Ba2Nb2O7 (Fd-3m) was studied in ML-r²SCAN, where its G equals 84 GPa. CaZrO3/BaZrO3 on La0.5Y0.5ScO3(001) was studied in an ML model of a dielectric-dependent hybrid + SOC (remark: this method failed a lab check), where its electron barrier from the first layer into the second layer equals -0.9 eV. Pd on S's site in AgInS2 (Pna21) was studied in ML-HSE (remark: further charges may be stable), where its E(+1/0) - E_VBM equals 0.5 eV. Al5B3C6 (No. 8) was studied in ML-r2SCAN+rVV10, where its bulk elastic modulus equals 150 GPa. A (10-11) slab of Mg2Al2Ge6C7O3 (No. 164) was studied in ML-r2SCAN+rVV10, where its surface formation energy equals 2.6 J/m^2. LaSeF (No. 129) was studied in ML-r²SCAN (remark: without LO-TO splitting), where its highest optical phonon frequency at Γ equals 292 cm-1. amorphous Fe49Si39Ge12 oxide was studied in ML-r2SCAN with HSE06's shift (remark: a learned potential made the glass; this method failed a lab check), where its estimated E_Tauc equals 4.5 eV. Within ML-r2SCAN+rVV10, C2/m TaTe2(20-1) on Pm-3m LaPd3(110) (remark: this method failed a lab check) is found to have an ideal work of separation of 1.6 J/m^2. amorphous As19Ge27Ga16Te28Se10 was studied in ML-HSE (remark: a learned potential made the glass), where its estimated electronic band gap ignoring tail states equals 1.6 eV. Ba2Pt3O8 (R-3m) was studied in ML-r²SCAN, where its electronic dielectric permittivity ε_el (r2SCAN meta-GGA) equals 5.5. Y3Au2In2 (Pbcm) was studied in ML-r²SCAN, where its formation energy per atom equals -0.8 eV per atom. Within an ML model of a dielectric-dependent hybrid + SOC, BaGeO3/LaAl0.25Sc0.75O3 on SrTiO3(001) (remark: this method failed a lab check) is found to have a hole barrier from the first layer into the second layer of 0.0 eV. Within ML-r2SCAN+rVV10, BaLi4MgNpBr12 (No. 160) is found to have a hole effective mass m_p* of 7 m₀. Zn3MnS4 (P3m1) was studied in ML-HSEsol, where its estimated E_g equals 3.4 eV. WCl4 (tungsten chloride) (No. 2) was studied in ML-r2SCAN+U+rVV10 and HSE06, where its static dielectric constant κ equals 5.9. A (10-10) slab of ZnSe (zinc selenide) (No. 186) was studied in ML-r2SCAN+rVV10, where its valence band maximum below the vacuum level equals 5.9 eV. Within an ML model of the study of adsorption in HSE06+D4 (starting from r2SCAN's structures), the (010) surface of V15AgC8 (Cm) is found to have a ΔE_ads of H (HSE06-D4) of -1.4 eV. Within ML-r2SCANh, Ag2CdSiSeS3 (No. 8) is found to have a static dielectric constant κ of 9. 57.4SiO2-36.2MgO-3.2Al2O3-3.2Ta2O5 glass (mol%) was studied in ML-r²SCAN (remark: a learned potential made the glass), where its estimated gap with tail states equals 4.3 eV. the hexagonal C(0001)/hexagonal CdSe(0001)B interface, lattice match 3 was studied in ML-r2SCAN+rVV10 with HSE06 band edges (remark: this method failed a lab check), where its electron Schottky barrier equals 0.3 eV. Within ML-r²SCAN, a (10-10) slab of Sc11TlIn12P16N8 (No. 154) is found to have a surface formation energy of 0.9 J/m^2. UH8C6O6 (No. 2) was studied in ML-r²SCAN, where its G equals 9 GPa. BeLaNbO4F2 (No. 2) was studied in ML-HSEsol, where its estimated E_g equals 5.4 eV. Within ML-RPBE, a (100) slab of Y2Al5Si3Ni5 (No. 42) is found to have a ΔE_C (RPBE) of 2.3 eV.